# Properties predicted by machine learning for real and hypothetical materials (not calculations)

## tetragonal Zn3Zr2 (No. 123)
ML-r²SCAN results
absorptive part of the interband relative permittivity at 2 eV: 20.8